Please note that all values here are machine-learned estimates of the indicated method's results, not actual calculations or measurements. Some random noise has been added.

Density functional theory with estimated r2SCAN puts the relaxed adhesion energy (work per area to split the interface, minimized over which surface keeps the impurity) for the In (101)/ZrC (001) (rock salt structure) interface with 11.8 atoms of chlorine per square nanometre (remark: not checked against measurements) at 0.34 J m-2.
Within the estimated r²SCAN+rVV10 approximation, the relaxed film-substrate work of separation for YF3 (010) (β-YF3 structure) coated with TiN (001), with hydrogen at an areal density of 13.6 nm^-2 at the boundary (remark: this method failed a lab check: a work of adhesion's change between two substrates) takes the value about 0.4 J m-2.
Result for the chromium interstitial attached to a monovacancy with four C substituted in its first shell in diamond-cubic Ge (Fd-3m, cubic), estimated HSE06 level, attachment energy (one extra neutral interstitial joining a neutral cluster, positive if bound): 3.3 eV.
The value we adopt for the estimated HSE06 neutral-interstitial binding energy of an extra hydrogen atom between lattice sites attached to a dopant-vacancy complex of composition Mg2V in diamond-cubic Ge (Fd-3m) is 2.13 eV.
For reference, the estimated r2SCAN impurity-modified work of separation for Ag (001) deposited over 13.6 fluorine atoms per square nanometre on Ti-terminated Ti5Si3 (0001) (Mn5Si3 structure) (remark: not checked against measurements) is 0.3 J m-2.
Within estimated HSE06, the E_bind (positive = bound) for neutral pair from neutral constituents for C on Si's site next to Sb on Si's site in zinc-blende SiGe (F-43m, an ordered alloy) comes to about 0.66 eV.
Estimated r2SCAN interfacial segregation energy (energy at the preferred interface site, taking the semiconductor interior as zero) for the oxygen interstitial at the IrSi/Si (110) interface (remark: an idealized interface): -0.4 eV.
